ML-HSE06 predicts that MnTc8Ce8Ca7H48 (F-43m, No. 216) has an estimated energy gap of 0.95 eV. ML-r2SCAN+D3 predicts that amorphous Ge32Te49Sb19 (remark: a learned potential made the glass) has a formation energy of 0.03 eV atom⁻¹. ML-r2SCAN and r2SCAN+rVV10 gives CuCsSe4 (P2_12_12_1, No. 19) a static relative permittivity of 9.1. ML-HSE06 + spin-orbit coupling predicts that the In0.5Al0.5As0.375P0.625/Zn0.75Cd0.25S0.4375Se0.5625 heterojunction, (001) orientation, at the in-plane lattice constant of GaAs (remark: this method failed a lab check) has a valence band offset ΔE_v (positive if lower in the second layer) of 0.66 eV. ML-r2SCAN predicts that IrThB3(110) surface (Cmcm, No. 63) has an electron work function of 3.60 eV. ML-r2SCAN gives Hg3Cu5Be2Ca5F30 (C2/c, No. 15) an estimated energy gap of 1.69 eV. ML-RPBE predicts that La3Rh2Ti3(001) surface (P4/mmm, No. 123) has a RPBE-calculated oxygen adsorption energy ΔE_O* of -2.76 eV. ML-r2SCANh predicts that Bi3Ga8Tl3O19 (Pm-3m, No. 221) has a static relative permittivity of 26.9. ML-r2SCAN gives amorphous Si0.87Ca0.08Al0.03B0.02O0.928N0.645 (remark: a learned potential made the glass) a static relative permittivity ε_r of 6.58. ML-HSE06 + spin-orbit coupling predicts that the AlAsSb (Sb content 12.5%)/AlGaAs (Al content 25%) heterojunction, (001) orientation, at the in-plane lattice constant of GaAs (remark: this method failed a lab check) has a valence band offset ΔE_v (positive if lower in the second layer) of -0.14 eV. ML-r2SCAN+rVV10 with HSE06 band edges gives TiN(001) on Nb2O5(100) (B-type pentoxide structure) a Schottky barrier to the conduction band of 0.38 eV. ML-r2SCAN gives K2NaAg3C6N6 (P-31m, No. 162) an estimated energy gap of 3.06 eV. ML-r2SCAN and r2SCAN+rVV10 predicts that MoWSeS3 (P-6, No. 174) has an optical dielectric constant of 11.3. ML-r2SCAN predicts that V3Rh20B6 (Fm-3m) has a plasma energy of 3.34 eV. ML-r2SCAN+rVV10 predicts that KSeS4(10-1) surface (P-1, No. 2) has a γ_surf of 0.19 J/m2. ML-r2SCAN+rVV10 with HSE06 band edges predicts that BaAgSb(10-12)/hexagonal MoTe2(0001) has a valence band offset ΔE_v (positive if lower in the substrate) of 1.22 eV.